Machine-learning estimates for possibly hypothetical materials:

Ag5CoHf (space group P4/mmm, tetragonal)
functional: ML-r²SCAN
650 nm reflectance: 60.0 %

SrPd3Sb (space group Imma)
functional: ML-r²SCAN
650 nm reflectance: 52.1 %

Cu8Ir2Te (space group C2/m, monoclinic)
functional: ML-r²SCAN
650 nm reflectance: 61.7 %

AlRu2Ti (space group Fm-3m, cubic)
functional: ML-r²SCAN
650 nm reflectance: 47.5 %

Cr6SiZn (space group Pm-3, cubic)
functional: ML-r²SCAN
650 nm reflectance: 54.2 %

Al2PdTa6 (space group P-62m, hexagonal)
functional: ML-r²SCAN
650 nm reflectance: 56.1 %

Cu6Ga2Mg6P4Ru2Zn3 (space group P-3m1, trigonal)
functional: ML-r²SCAN
650 nm reflectance: 46.9 %

Y2Cu3Mn4Al (space group P-4m2)
functional: ML-r²SCAN
650 nm reflectance: 57.7 %

Cl6Co2Cs (space group I4_1/amd, tetragonal)
functional: ML-r²SCAN+U
650 nm reflectance: 7.5 %

Gd2Ni7As4 (space group Immm)
functional: ML-r²SCAN
650 nm reflectance: 49.9 %

Bi4Nb3Sc12Se2Te8 (space group P2, monoclinic)
functional: ML-r²SCAN
650 nm reflectance: 40.8 %

CaIn3Pt4 (space group P4/mmm)
functional: ML-r²SCAN
650 nm reflectance: 63.1 %

La2Mn4Al14Ga2Au7 (space group P3m1)
functional: ML-r²SCAN
650 nm reflectance: 53.4 %

MoNi9Sn2 (space group P4/mmm)
functional: ML-r²SCAN
650 nm reflectance: 66.2 %

LaPtSc (space group Pnma, orthorhombic)
functional: ML-r²SCAN
650 nm reflectance: 54.1 %

Ge2Ni3Pt (space group Pm, monoclinic)
functional: ML-r²SCAN
650 nm reflectance: 55.5 %

Mg3Pt2Zn2P4 (space group P-3m1)
functional: ML-r²SCAN
650 nm reflectance: 33.8 %

MnNi5Si (space group P4/mmm)
functional: ML-r²SCAN
650 nm reflectance: 60.7 %

C2Er6N4Ta2Ti (space group P4_2/mnm, tetragonal)
functional: ML-r²SCAN
650 nm reflectance: 44.3 %

Al9Co18Mg7Sc14 (space group Pmmm, orthorhombic)
functional: ML-r²SCAN
650 nm reflectance: 54.9 %

Ge6MgRe8SbY4 (space group I-4m2, tetragonal)
functional: ML-r²SCAN
650 nm reflectance: 46.7 %

Cu12Sn3Te (space group R3m, rhombohedral)
functional: ML-r²SCAN
650 nm reflectance: 68.4 %

Ni4RhSe8 (space group I4/mmm, tetragonal)
functional: ML-r²SCAN
650 nm reflectance: 59.0 %

Ge5La8P (space group I-4, tetragonal)
functional: ML-r²SCAN
650 nm reflectance: 44.3 %